Lu5Si3 on Si(110); ML-r2SCAN with HSE06 band edges (remark: this method failed a lab check); barrier height ΦBn 0.34 eV
silicon(001) covered by Mo8P5, with interfacial S; ML-r2SCAN with HSE06 band edges (remark: this method failed a lab check); barrier height ΦBn 0.48 eV
diamond(110) covered by vanadium aluminum carbide; ML-r2SCAN with HSE06 band edges (remark: this method failed a lab check); barrier height ΦBn 4.40 eV
β-Ga2O3(100) covered by indium bismuthide; ML-r2SCAN with HSE06 band edges (remark: this method failed a lab check); barrier height ΦBn 0.61 eV
SiGe(110) covered by ruthenium; ML-r2SCAN with HSE06 band edges (remark: this method failed a lab check); barrier height ΦBn 0.65 eV
In2AsP(001) covered by NbCr2; ML-r2SCAN with HSE06 band edges (remark: this method failed a lab check); barrier height ΦBn 0.00 eV
O-terminated diamond(110) covered by calcium digermanide; ML-r2SCAN with HSE06 band edges (remark: this method failed a lab check); barrier height ΦBn 3.75 eV
gallium nitride (0001) covered by molybdenum; ML-r2SCAN with HSE06 band edges (remark: this method failed a lab check); barrier height ΦBn 0.83 eV